Estimates for ideal, clean interfaces

[estimated r2SCAN+rVV10] CsCl-type SmRh (111) deposited on rock-salt LiI (110) (remark: this method failed a lab check: work of separation): interface separation energy = 0.8 J/m^2
[estimated r2SCAN+rVV10] tetragonal CuAl2 (110) deposited on cubic ZrO2 (111) (remark: this method failed a lab check: work of separation): interface separation energy = 1 J/m^2
[estimated r2SCAN+rVV10] fcc Al (110) deposited on orthorhombic Te2SO7 (110) (remark: this method failed a lab check: work of separation): interface separation energy = 1.8 J/m^2
[estimated r2SCAN+rVV10] Fm-3m NdS(100) on Cmcm NiB(010): interface separation energy = 2 J/m^2
[estimated r2SCAN+rVV10] La(111) on OsB2(210) (ruthenium diboride structure) (remark: this method has passed no lab check, and failed one on pairs that react): work of interfacial separation per unit area = 3.2 J/m^2
[estimated r2SCAN+rVV10] V (110) in contact with MoB (112) (remark: this method has passed no lab check, and failed one on pairs that react): work of interfacial separation per unit area = 5.4 J/m^2
[estimated r2SCAN+rVV10] tetragonal TiAl (001) deposited on cubic LaPb3 (100): interface separation energy = 2.6 J/m^2
[estimated r2SCAN+rVV10] cubic LuMg (110) deposited on monoclinic BaBiO3 (10-1) (remark: this method failed a lab check: work of separation): interface separation energy = 4.7 J/m^2